# Learned estimates of DFT results for known or invented materials (not first-principles results)

Q: What does ML-r2SCAN give for the tetragonal V₂FeIr(103) surface (P4/nmm)?
A: The surface energy is 2.59 J/m2.

Task: estimate the ML-r²SCAN+rVV10 result for BaO(001) with a Re(0001) overlayer (remark: this method failed a lab check).
Answer: work of separation 1.03 J/m²

Q: What does ML-r²SCAN+rVV10 give for VB(101) with an AgMg(110) overlayer (remark: this method failed a lab check)?
A: The work of separation is 2.49 J/m².

Q: What does ML-r2SCAN give for the a-SiO₂/a-HfO₂ interface with Ba–Ge oxide interlayer (cation ratio 50:50) (remark: a learned potential made the glass; this method failed a lab check; the HfO2 is largely crystalline)?
A: The threshold shift is -0.804 V.